Approximate values from a learned model (not first-principles results):

ML-DFT-r2SCAN run on CsRb3Li12Si4O16 [I4/m], (001) surface finished: ionization potential = 4.09 eV